Neither calculated nor measured, every value below is a machine-learned model's estimate of what the named method would find. Some random noise has been added.

This section concerns baddeleyite-type ZrO2(111) coated with Cr(110), with O at a dose of 1.2e15 cm^-2 at the boundary (remark: not checked against measurements), whose work of adhesion (energy per area to part the interface into relaxed surfaces, leaving the impurity where the energy is lower) in estimated DFT-r2SCAN is 0.8 J/m2.
In this work, the work of separation (relaxed separated slabs minus the joined interface, per unit area, with the impurity on its preferred side) for Mo-terminated Mo3Si(001) covered first with O at a coverage of 0.95 ML and then with Ag(111) (remark: not checked against measurements) at the estimated DFT-r2SCAN level is about 0.56 J/m2.
Property: interfacial work of separation; system: an overlayer of NiAl(110) on Y-terminated YB2(11-21) with F at 0.21 monolayer coverage at the buried interface (remark: this method has passed no lab check, and failed one on pairs that react); estimated r2SCAN+rVV10 value: 1.32 J/m2.
For an overlayer of Be(0001) on MgF2(101) with 0.25 ML of S at the buried interface (remark: not checked against measurements), the interfacial work of separation expected from estimated DFT-r2SCAN is about 0.1 J/m2.
With exchange and correlation described by estimated r2SCAN+rVV10, the separation energy per unit area (after relaxation, impurity kept on the side that minimizes the energy) for the Be(0001)/MoB2(10-14) boundary decorated with B at an areal density of 4.3 nm^-2 (remark: this method has passed no lab check, and failed one on pairs that react) is about 2.9 J/m2.
Next is an overlayer of Zn(0001) on Ti-terminated Ti5Si3(10-11) with N at a dose of 1.4e15 cm^-2 at the buried interface (remark: not checked against measurements), where estimated DFT-r2SCAN puts the work of separation (relaxed separated slabs minus the joined interface, per unit area, with the impurity on its preferred side) at 0.46 J/m2.
According to estimated r2SCAN+rVV10, the interfacial work of separation for tetragonal zirconia-type ZrO2(101) coated with Pd(001), with Cl at an areal density of 4.4 nm^-2 at the boundary (remark: this method failed a lab check: a work of adhesion's change between two substrates) equals 0.4 J/m2.
Using estimated DFT-r2SCAN, we find that the relaxed separation energy per unit area for the Pt(001)/LiNbO3(11-20) boundary decorated with 9.8 O atoms per square nanometre (remark: not checked against measurements) is 0.6 J/m2.
The estimated DFT-r2SCAN prediction for the work of separation after relaxation of an interface holding H at a dose of 5.2e14 cm^-2 between CuZn(110) and rock salt-type TaN(001) (remark: not checked against measurements) is about 1.20 J/m2.
For a layer of Mo(110) on a substrate of NbC(001) with 7.0e14 N atoms per square centimetre sandwiched between them (remark: not checked against measurements), the interfacial work of separation (both surfaces relaxed, impurity retained by the one that binds it more strongly) expected from estimated DFT-r2SCAN is 1.8 J/m2.
Density functional theory with estimated DFT-r2SCAN puts the interfacial work of separation (both surfaces relaxed, impurity retained by the one that binds it more strongly) for the Pt(001)/KCl(110) junction incorporating O at 1/2 monolayer coverage (remark: not checked against measurements) at about 0.2 J/m2.
